Surrogate-model predictions

According to ML-r2SCAN+rVV10, the Fe₂O₃(0001)/LiNbO₂(0001) interface has a work of interfacial separation of 2.09 J/m^2.